rhombohedral MgSc$_2$Te$_4$ (R$\bar{3}$m, No. 166), absolute temperature 300 K by ML-r²SCAN -> lattice thermal conductivity κ$_{pure}$ of isotopically pure material 3.8 W/mK
monoclinic Ca$_2$(C$_2$O$_4$)Cl$_2$·2H$_2$O (C2/m, No. 12), absolute temperature 300 K by ML-r²SCAN -> lattice thermal conductivity κ$_{pure}$ of isotopically pure material 3.5 W/mK
trigonal Ra$_3$P$_2$S$_8$ (P$\bar{3}$m1, No. 164) by ML-r²SCAN -> direction-averaged phonon thermal conductivity of the isotopically pure crystal at room temperature from the Boltzmann transport equation with r2SCAN 1.01 W/mK
rhombohedral BaTaNbO$_6$ (R3, No. 146) by ML-r2SCAN+rVV10 -> direction-averaged phonon thermal conductivity of the isotopically pure crystal at room temperature from the Boltzmann transport equation with r2SCAN 2.83 W/mK
trigonal Tl$_2$Sb$_3$C$_6$N$_3$O$_2$ (P312, No. 149), absolute temperature 300 K by ML-r2SCAN+U -> lattice thermal conductivity κ$_{pure}$ of isotopically pure material 1.78 W/mK
rhombohedral RbBa$_2$O(PO$_4$) (R3, No. 146), absolute temperature 300 K by ML-r²SCAN -> lattice thermal conductivity κ$_{pure}$ of isotopically pure material 0.88 W/mK
BeCdZn2P4 (P21) by ML-r²SCAN -> direction-averaged phonon thermal conductivity of the isotopically pure crystal at room temperature from the Boltzmann transport equation with r2SCAN 3.4 W/mK
CrRh3O6 (R-3), temperature: 300 by ML-r²SCAN -> direction-averaged phonon thermal conductivity of the isotopically pure crystal at room temperature from the Boltzmann transport equation with r2SCAN 49 W/mK
hexagonal Dy$_3$NiGaS$_7$ (P6$_3$, No. 173), absolute temperature 300 K by ML-r²SCAN -> lattice thermal conductivity κ$_{pure}$ of isotopically pure material 1.69 W/mK
monoclinic Y$_6$Mg$_5$Pt$_3$S$_2$O$_{24}$ (C2/c, No. 15), absolute temperature 300 K by ML-r²SCAN -> lattice thermal conductivity κ$_{pure}$ of isotopically pure material 4.3 W/mK
Li5PaMn3Si2S12 (Pc) by ML-r2SCAN+rVV10 -> direction-averaged phonon thermal conductivity of the isotopically pure crystal at room temperature from the Boltzmann transport equation with r2SCAN 2.24 W/mK
BaCa3V4GeO16 (C2/m) by ML-r²SCAN -> direction-averaged phonon thermal conductivity of the isotopically pure crystal at room temperature from the Boltzmann transport equation with r2SCAN 1.86 W/mK
orthorhombic Ba$_3$Ti$_2$O$_7$ (Cmc2$_1$, No. 36), temperature: 300 by ML-r²SCAN -> direction-averaged phonon thermal conductivity of the isotopically pure crystal at room temperature from the Boltzmann transport equation with r2SCAN 2.90 W/mK
orthorhombic Li$_7$UCuTeS$_5$ (Cmcm, No. 63) by ML-r2SCAN+D4 -> direction-averaged phonon thermal conductivity of the isotopically pure crystal at room temperature from the Boltzmann transport equation with r2SCAN 2.85 W/mK
tetragonal Cd$_3$BeSe$_4$ (I$\bar{4}$2m, No. 121), absolute temperature 300 K by ML-r2SCAN+rVV10 -> lattice thermal conductivity κ$_{pure}$ of isotopically pure material 4.8 W/mK
monoclinic Ca$_4$NpBr$_6$Cl$_6$ (C2/m, No. 12), absolute temperature 300 K by ML-r2SCAN+rVV10 -> lattice thermal conductivity κ$_{pure}$ of isotopically pure material 1.09 W/mK
orthorhombic Li$_3$MoO$_4$ (Pmmn, No. 59) by ML-r2SCAN+rVV10 -> direction-averaged phonon thermal conductivity of the isotopically pure crystal at room temperature from the Boltzmann transport equation with r2SCAN 12.8 W/mK
Sr2Y2Ga2NF13 (R-3m), at 300 K by ML-r²SCAN -> lattice thermal conductivity κ$_{pure}$ of isotopically pure material 1.45 W/mK
monoclinic CsRb$_4$SiP$_3$ (P2$_1$/c, No. 14) by ML-r2SCAN+rVV10 -> direction-averaged phonon thermal conductivity of the isotopically pure crystal at room temperature from the Boltzmann transport equation with r2SCAN 0.46 W/mK
trigonal TbV$_4$Cd$_3$BiO$_{16}$ (P3m1, No. 156) by ML-r²SCAN -> direction-averaged phonon thermal conductivity of the isotopically pure crystal at room temperature from the Boltzmann transport equation with r2SCAN 1.23 W/mK
monoclinic NiCoP$_2$S$_6$ (C2, No. 5) by ML-r²SCAN -> direction-averaged phonon thermal conductivity of the isotopically pure crystal at room temperature from the Boltzmann transport equation with r2SCAN 4.3 W/mK
orthorhombic beryllium silicon nitride (Pca2$_1$, No. 29) by ML-r²SCAN -> direction-averaged phonon thermal conductivity of the isotopically pure crystal at room temperature from the Boltzmann transport equation with r2SCAN 143 W/mK
CrFe7Ag9F35 (P1), at 300 K by ML-r2SCAN+U -> lattice thermal conductivity κ$_{pure}$ of isotopically pure material 0.71 W/mK
monoclinic K$_4$Zn$_2$Si$_3$O$_{10}$ (C2/c, No. 15), absolute temperature 300 K by ML-r²SCAN -> lattice thermal conductivity κ$_{pure}$ of isotopically pure material 1.16 W/mK